Machine-learning estimates, not calculations

{"formula": "wurtzite AlN", "case": "In substituting for Al next to substitutional Re on the Al sublattice", "xc": "ML-predicted HSE06", "binding energy for In_Al(0) + Re_Al(+3) → In_Al–Re_Al(+3) [eV]": -0.12}
{"formula": "h-BN", "sg": "P63/mmc", "case": "one S atom in place of a host N atom as a nearest neighbour of W at a site normally held by B", "xc": "estimated HSE06", "binding energy (Fermi level at mid-gap) [eV]": 0.1}
{"formula": "monoclinic ZrO2", "sg": "P21/c", "case": "Ni_Zr-V_Zr pair", "xc": "ML-HSE06", "association energy for Ni_Zr(-1) + v_Zr(0) → Ni_Zr–v_Zr(-1) [eV]": 0.93}
{"formula": "bulk 2H-MoS2", "case": "B on Mo's site next to P on S's site", "xc": "ML-predicted HSE06", "binding energy (Fermi level at the conduction band's bottom) [eV]": -0.73}
{"formula": "beta-Si3N4", "case": "Al-on-Si substitution paired with substitutional Al on the Si site at nearest-neighbour distance", "xc": "ML-estimated HSE06", "binding energy (attraction positive) for Al_Si(0) + Al_Si(0) + h⁺ → Al_Si–Al_Si(+1) [eV]": 0.33}
{"formula": "α-quartz SiO2", "case": "O interstitial directly beside Be on the Si sublattice", "xc": "ML-HSE06", "equilibrium binding energy at the conduction band's bottom [eV]": -2.61}
{"formula": "diamond-cubic Ge", "case": "Sn on the Ge sublattice and Si occupying one Ge site on neighbouring sites", "xc": "ML-predicted HSE06", "binding energy at E_F = the conduction band's bottom [eV]": 0.01}
{"formula": "zinc-blende GaSb", "sg": "F-43m", "case": "substitutional zinc on the gallium sublattice beside a Ba_Ga substitution", "xc": "surrogate HSE06", "binding energy for Ba_Ga(-1) + Zn_Ga(-1) + 2 h⁺ → Ba_Ga–Zn_Ga(0) [eV]": 0.11}
{"formula": "hexagonal GaN", "case": "Y-on-Ga substitution paired with C occupying one N site at nearest-neighbour distance", "xc": "ML-estimated HSE06", "energy released by the reaction C_N(+3) + Y_Ga(0) + 2 h⁺ → C_N–Y_Ga(+5) [eV]": 0.85}
{"formula": "zinc-blende AlAs", "sg": "F-43m", "case": "1NN complex of B at a site normally held by Al with an empty As lattice site", "xc": "ML-HSE06", "binding energy (positive if they attract) (B_Al(0) + v_As(-1) → B_Al–v_As(-1)) [eV]": -0.02}
{"formula": "SiGe, ordered as zinc blende (the real alloy is random)", "case": "N in place of one Ge atom next to substitutional Pd on the Si sublattice", "xc": "ML-HSE06", "energy lowering upon pairing, N_Ge(0) + Pd_Si(0) → N_Ge–Pd_Si(0) [eV]": 1.2}
{"formula": "α-Al2O3", "case": "complex of Ni substituting for Al and Ge occupying one Al site at nearest-neighbour separation", "xc": "ML-estimated HSE06", "binding energy for all-neutral constituents [eV]": 4.44}
{"formula": "4H-SiC", "case": "Al-on-C substitution and Mg on the Si sublattice side by side", "xc": "surrogate HSE06", "defect-pair binding energy for Al_C(+1) + Mg_Si(-1) → Al_C–Mg_Si(0) [eV]": 2.21}
{"formula": "bixbyite Y2O3", "case": "lanthanum in place of one yttrium atom beside arsenic at an oxygen site", "xc": "estimated HSE06", "binding energy associated with As_O(-1) + La_Y(-1) → As_O–La_Y(-2) [eV]": 0.13}
{"formula": "wurtzite ZnO", "case": "substitutional iron on the zinc sublattice paired with lithium on the zinc site", "xc": "ML-HSE06", "fixed-charge binding energy (q = -1) [eV]": 0.04}
{"formula": "zinc-blende GaAs", "case": "nearest-neighbor pair of Zr on the Ga site and Si in place of one As atom", "xc": "surrogate HSE06", "pair binding energy (Si_As(-1) + Zr_Ga(+1) → Si_As–Zr_Ga(0)) [eV]": 0.4}
{"formula": "hafnon, HfSiO4", "case": "Mn_Si substitutional defect and a vacancy left by a missing Si atom on neighbouring sites", "xc": "ML-estimated HSE06", "binding energy (positive if they attract) (Mn_Si(0) + v_Si(-4) → Mn_Si–v_Si(-4)) [eV]": 0.49}
{"formula": "cubic CdTe", "case": "nearest-neighbor pair of a missing cadmium atom and germanium replacing a cadmium atom", "xc": "estimated HSE06", "binding energy, neutral complex from neutral partners [eV]": 1.88}
{"formula": "β-Ga2O3", "case": "Mo substituting for Ga paired with a H_i interstitial", "xc": "ML-HSE06", "neutral-state association energy [eV]": 0.1}
{"formula": "rutile GeO2", "case": "N_O-C_i pair", "xc": "ML-HSE06", "binding energy for all-neutral constituents [eV]": 2.41}
{"formula": "bulk 2H-WS2", "case": "Mn on W's site next to interstitial Cr", "xc": "surrogate HSE06", "Fermi-level-dependent binding energy at the valence band's top [eV]": 0.08}
{"formula": "ZnTe", "sg": "F-43m", "case": "Sr at a Zn site next to a C interstitial", "xc": "ML-HSE06", "fixed-charge binding energy (q = -2) [eV]": 0.33}
{"formula": "crystalline InGaZnO4, with Ga and Zn ordered in rows", "case": "B on the In sublattice and substitutional Ga on the Zn site side by side", "xc": "ML-HSE06", "complex binding energy, B_In(+1) + Ga_Zn(+1) → B_In–Ga_Zn(+2) [eV]": -0.16}
{"formula": "rutile SnO2", "case": "nearest-neighbour configuration of an extra F atom between lattice sites and Sc at a site normally held by Sn", "xc": "ML-predicted HSE06", "binding energy for all-neutral constituents [eV]": 1.01}